Estimates, from a fitted model

# ML-estimated band gap [electronvolts]; ML-estimated thermal conductivity [W/(m K)]; ML-estimated modulus of compression [GPa]; ML-estimated formation enthalpy [eV per atom]
Ge3Bi2.94Y0.06O10.5 = 3.57 1.7 64 -1.64
Cs2SnI5.9Cl0.1 = 1.31 0.41 10.3 -1.08
Nd3Mg0.5Si0.4Ge0.6S7 = 2.63 1.0 67 -1.86
In0.4Ga0.6CuS2 (space group I-42d) = 1.95 3.8 79 -0.69
As1 O25 Sb3 Ta6 = 3.96 3.7 138 -2.45
Mg2GaAgS4 = 3.23 1.6 63 -1.16
KTbSe3.8S0.2 = 1.76 1.0 35.4 -1.34
Rb3Bi1.7Y0.3Br9 = 2.60 0.27 13.4 -1.41